HfNb15Cu6Te4 (space group I4/mcm) / ML-r2SCAN / unscreened plasma energy of free electrons 2.19 eV
DyScPdAg (space group P4mm) / ML-r2SCAN / unscreened plasma energy of free electrons 5.48 eV
La4RhPd2 (space group R-3m) / ML-r2SCAN / unscreened plasma energy of free electrons 3.13 eV
CuHfZrSe4 (space group Imma) / ML-r2SCAN / unscreened plasma energy of free electrons 3.07 eV
CaV6In3Si (space group F-43m) / ML-r2SCAN / unscreened plasma energy of free electrons 1.68 eV
Al2Mg2Ge3 (space group C2/m) / ML-r2SCAN / unscreened plasma energy of free electrons 3.98 eV
Ba2Pd3In (space group R-3m) / ML-r2SCAN / unscreened plasma energy of free electrons 3.74 eV
PrTiSb (space group I4/mmm) / ML-r2SCAN+rVV10 / unscreened plasma energy of free electrons 2.18 eV
NaMg2Au2 (space group I4/mmm) / ML-r2SCAN / unscreened plasma energy of free electrons 6.46 eV
ScBe13 (space group Fm-3c) / ML-r2SCAN / unscreened plasma energy of free electrons 4.33 eV
Ca2NiSi2 (space group P4/mbm) / ML-r2SCAN / unscreened plasma energy of free electrons 3.08 eV
Sr5Ag4Al (space group P4/mmm) / ML-r2SCAN / unscreened plasma energy of free electrons 4.38 eV